# A fitted model's guesses

amorphous Si-Sr-Ti-Al-O (cation ratio Si:Sr:Ti:Al = 43:25:19:13) | an ML model of a learned potential | density ρ 3.21 g/cm3
K<sub>2</sub>Mg<sub>2</sub>Al<sub>3</sub>In<sub>2</sub>As<sub>3</sub>P<sub>4</sub> [#161] | ML-r2SCAN+rVV10 | modulus of rigidity 29.8 GPa
Fe<sub>3</sub>Co<sub>15</sub>RhAu [#38] | ML-r2SCAN | modulus of rigidity 79 GPa
YNiBi [#216], (100) surface, from the bulk band edges | ML-r2SCAN | ionization potential (IP) 3.54 eV
amorphous germanium-arsenic-antimony (20 at.% Ge, 64 at.% As and 16 at.% Sb) | ML-r2SCAN with HSE06's shift (remark: a learned potential made the glass; this method failed a lab check) | predicted Tauc-plot optical bandgap 0.58 eV
Ba<sub>4</sub>O(PO<sub>4</sub>)<sub>2</sub> [#4], (001) surface, from the bulk band edges | ML-r2SCAN | ionization potential (IP) 4.10 eV
interface between Ir(111) and HfC(001) (rock salt structure) | ML-r2SCAN+rVV10 (remark: this method failed a lab check) | interfacial cleavage energy 3.53 J m-2
CoSe<sub>2</sub> bilayer | ML-r2SCAN+rVV10 (remark: this method failed a lab check) | reversible work of separation per unit interface area 0.692 J m-2
Sr<sub>2</sub>AlIn<sub>3</sub> [#156], (10-13) surface | ML-r2SCAN | surface energy per unit area 0.74 J m-2
Fe<sub>3</sub>CoNi<sub>2</sub>Sb<sub>12</sub> [#156] | ML-r2SCAN | bulk modulus K 84 GPa
Ga<sub>2</sub>SnTe<sub>4</sub> [#82] | ML-r2SCAN+rVV10 | ΔE<sub>f</sub> -0.28 eV atom⁻¹
amorphous Hf<sub>26.8</sub>Lu<sub>13.8</sub>O<sub>29.7</sub>N<sub>29.7</sub> | ML-r2SCAN+rVV10 (remark: a learned potential made the glass) | modulus of elasticity in tension 147 GPa
Na<sub>2</sub>FrRhCl<sub>6</sub> [#148] | ML-r2SCAN+rVV10 | predicted bandgap 2.15 eV
ZrGa/Ge(100) Schottky junction | ML-r2SCAN with HSE06 band edges (remark: this method failed a lab check) | electron injection barrier 0.47 eV
Cd<sub>3</sub>Pd gate on amorphous Al<sub>2</sub>O<sub>3</sub> | ML-r2SCAN (remark: a learned potential made the glass; this method failed a lab check) | effective metal work function 3.94 eV
P41212 TeO2(101) on R-3c IrF3(0001) | ML-r2SCAN+rVV10 with HSE06 band edges | valence band discontinuity ΔE<sub>v</sub> (positive if higher in TeO<sub>2</sub>) -1.16 eV